Output of a DFT surrogate for known or invented materials.

Crystal & Space group & Functional & Heat of formation [eV atom⁻¹] \\
\hline
orthorhombic LiNi₂Zn₉ & Cmmm & ML-DFT-r2SCAN & -0.13 \\
monoclinic Cl₆NbTl & C2/c & ML-r²SCAN+rVV10 & -1.54 \\
tetragonal Hf₂InZr & P4/mmm & ML-DFT-r2SCAN & -0.20 \\
CoNi2ZnN & P4/mmm & ML-DFT-r2SCAN & -0.12 \\